ML-estimated thermal expansion coefficient (FeMgO6Sn2): 8.0 10⁻⁶/K